| crystal | symmetry | case | theory | remark | result |
|---|---|---|---|---|---|
| C24H44N2O4 | P1 | - | ML-r2SCAN+rVV10 | - | estimated band gap 4.36 eV |
| As1 Mg1 P1 Sn1 | P3m1 | - | ML-HSEsol | - | electronic permittivity 9.0 |
| O7 Rb2 Te2(100) | P21212 | - | ML-r2SCAN+U+rVV10 | - | ionization potential 5.91 eV |
| non-crystalline (SnO2)0.75(HfO2)0.14(ZnO)0.11 | - | - | ML-r2SCAN+rVV10 | a learned potential made the glass | Young's modulus 129 GPa |
| Cs2SrEuBi2 | Ibca | - | ML-r2SCAN+rVV10 | - | mean lattice thermal conductivity with one isotope of each element at 300 K by the Boltzmann equation in r2SCAN 0.62 W/(m K) |
| ZnSnO3 | I-43m | - | ML-r2SCAN | - | mean linear thermal expansion at 300 K 5.0 ppm/K |
| potassium cobalt lead selenide (K2CoPbSe4) | I-42m | (001) face, from the bulk band edges | ML-HSE06 | - | ionization potential 4.62 eV |
| hafnium cobalt silicide (HfCoSi) | Cmcm | (130) face | an ML model of the study of adsorption in HSE06+D4 (starting from r2SCAN+rVV10's structures) | - | adsorption energy of CO by HSE06+D4 -2.50 eV |
| P42/mnm RuO2(100) on P42/mnm MgSb2O6(100) | - | - | ML-r2SCAN+rVV10 with HSE06 band edges | this method failed a lab check | electron barrier 0.67 eV |
| crystalline Nb3Cr on amorphous Al2O3 | - | - | ML-r2SCAN | a learned potential made the glass | unrelaxed work of separation 3.06 J/m² |
| Al3Sc (111)/V2C (111) (ζ-Fe2N type) stack | - | - | ML-r2SCAN+rVV10 | this method failed a lab check | work of separation 3.05 J/m² |
| amorphous P61La28Sr11 oxynitride with 39% N | - | - | ML-r2SCAN | a learned potential made the glass | static dielectric constant 12.5 |
| sodium silver calcium telluride (NaAgCaTe2) | Pnma | (102) face | ML-r2SCAN+rVV10 | - | surface energy 0.50 J/m² |
| Sc9Ge3Te2S4 | Immm | - | ML-r2SCAN+rVV10 | - | bulk modulus 86 GPa |
| ErZn12/H-terminated diamond (001) Schottky contact | - | - | ML-r2SCAN | - | interface energy 1.27 J/m² |
| Cd1 Hg1 S1 Se1 | Cc | - | ML-r2SCAN and r2SCAN+rVV10 | - | static dielectric constant 15.3 |
| Ge9 Ni8 P4 Si3 | R3m | - | ML-r2SCAN | - | plasma frequency 3.83 eV |
| AgGaSe2 (110) (I-42d) on Ge (111) (Fd-3m) | - | - | ML-r2SCAN+rVV10 with HSE06 band edges | - | valence offset (film less substrate) -1.08 eV |
| I12 Mg1 Sc2 Se2 Tl16 | P212121 | - | ML-r2SCAN+rVV10 | - | hole mass 0.96 m_e |
| SrMgIrO6 | P-31c | - | ML-r2SCAN | - | estimated band gap 0.00 eV |
| RuAl (110)/CaF2 (110) (fluorite type) stack | - | - | ML-r2SCAN+rVV10 with HSE06 band edges | - | electron barrier 3.91 eV |
| radium zirconium iridium oxide (Ra4ZrIrO8) | Cmmm | - | ML-r2SCAN+U | - | bulk modulus 107 GPa |
| monolayer BiOI on Cd(10-10) | - | - | ML-r2SCAN+rVV10 with HSE06 band edges | this method failed a lab check | electron barrier -0.42 eV |
| non-crystalline Zr22Te48Se30 | - | - | ML-r2SCAN+rVV10 | a learned potential made the glass | Young's modulus 25.2 GPa |